## cubic NaCl (110)/CsCl-type TlCl (110) junction
ML-r²SCAN+rVV10 with HSE06 band edges results
valence band offset Ev(NaCl) − Ev(TlCl): -1.72 eV

## CaYAuSe3 (Cmcm, no. 63)
ML-r²SCANh results
E_form: -1.67 eV atom⁻¹

## amorphous Si53B33Ti14 oxide
ML-r²SCAN+rVV10 results
remark: a learned potential made the glass
ρ: 2.25 g cm⁻³

## cerium niobate (C2/c, no. 15)
ML-r²SCAN+U results
average electron effective mass: 2.19 m_0

## FeAl2Se4 (I-4, no. 82), Al_{i}
ML-HSE06 results
remark: further charges may be stable
E(+1/0) - E_VBM: 2.24 eV

## GeClF (Pnma, no. 62)
ML-r²SCAN+rVV10 results
rigidity modulus: 10.9 GPa

## amorphous Fe71Nb10Ta19
ML-r2SCAN results
remark: a learned potential made the glass
energy of formation ΔEf: 0.14 eV atom⁻¹

## La4Sc2SiGe2S3 (P4/mmm)
ML-r2SCAN results
estimated electronic band gap: 0.00 eV